Estimated by a model fitted to DFT

Formula & Symmetry & System & Method & Result \\
\hline
4H-silicon carbide & P6$_3$mc & pair made of a Sb dopant on a C site and a Sr dopant on a Si site (Sb$_{C}$–Sr$_{Si}$) & ML-HSE06 & complex binding energy (> 0 is attractive) for (Sb$_{C}$–Sr$_{Si}$)$^{••}$ formed from Sb$_{C}^{•}$ + Sr$_{Si}^{•}$ 1.03 eV \\
wurtzite GaN & P63mc & K on Ga's site next to interstitial Cr & estimated HSE06 & complex binding energy (> 0 is attractive) for neutral pair from neutral constituents 4.77 eV \\
h-BN & P63/mmc & K on B's site next to interstitial Ni & estimated HSE06 & complex binding energy (> 0 is attractive) for (K$_{B}$–Ni$_{i}$)′′ formed from K$_{B}$′′ + Ni$_{i}^{×}$ 1.53 eV \\
zinc-blende gallium arsenide & F$\bar{4}$3m & pair made of an Al dopant on a Ga site and a C dopant on an As site (Al$_{Ga}$–C$_{As}$) & estimated HSE06 & complex binding energy (> 0 is attractive) for neutral pair from neutral constituents 0.07 eV \\
monoclinic zirconia & P2$_1$/c & pair made of a C dopant on an O site and a W dopant on a Zr site (C$_{O}$–W$_{Zr}$) & ML-estimated HSE06 & complex binding energy (> 0 is attractive) for (C$_{O}$–W$_{Zr}$)$^{••••••}$ formed from C$_{O}^{••••}$ + W$_{Zr}^{••}$ -0.52 eV \\
monoclinic hafnium oxide & P2$_1$/c & pair made of an In dopant on a Hf site and a Te dopant on an O site (In$_{Hf}$–Te$_{O}$) & ML-estimated HSE06 & complex binding energy (> 0 is attractive) for (In$_{Hf}$–Te$_{O}$)$^{•}$ formed from In$_{Hf}$′ + Te$_{O}^{••}$ 1.19 eV \\
magnesium oxide (MgO) & Fm$\bar{3}$m & pair made of a Mg-on-O antisite defect and a Mn dopant on a Mg site (Mg$_{O}$–Mn$_{Mg}$) & estimated HSE06 & complex binding energy (> 0 is attractive) for (Mg$_{O}$–Mn$_{Mg}$)$^{×}$ formed from Mg$_{O}^{×}$ + Mn$_{Mg}^{×}$ 1.92 eV \\
beta-gallium oxide & - & pair made of a Ca dopant on a Ga site and a Cd dopant on a Ga site (Ca$_{Ga}$–Cd$_{Ga}$) & ML-estimated HSE06 & complex binding energy (> 0 is attractive) for neutral pair from neutral constituents 0.38 eV \\
HZO (HfZrO$_4$) & Pc & pair made of an As dopant on an O site and the Be interstitial (As$_{O}$–Be$_{i}$), ordered alloy & ML-HSE06 & complex binding energy (> 0 is attractive) for (As$_{O}$–Be$_{i}$)$^{•••••••}$ formed from As$_{O}^{•••••}$ + Be$_{i}^{••}$ -0.94 eV \\
bixbyite indium oxide & - & pair made of the F interstitial and the Li interstitial (F$_{i}$–Li$_{i}$) & ML-HSE06 & complex binding energy (> 0 is attractive) for neutral pair from neutral constituents 2.32 eV \\
diamond (carbon) & - & pair made of Pd at a substitutional site and the Cu interstitial (Pd$_{C}$–Cu$_{i}$) & ML-predicted HSE06 & complex binding energy (> 0 is attractive) for (Pd$_{C}$–Cu$_{i}$)′ formed from Pd$_{C}$′ + Cu$_{i}^{×}$ 3.29 eV \\
c-silicon & - & pair made of Al at a substitutional site and F at a substitutional site (Al$_{Si}$–F$_{Si}$) & ML-HSE06 & complex binding energy (> 0 is attractive) for (Al$_{Si}$–F$_{Si}$)$^{••}$ formed from Al$_{Si}$′ + F$_{Si}^{•••}$ 2.37 eV \\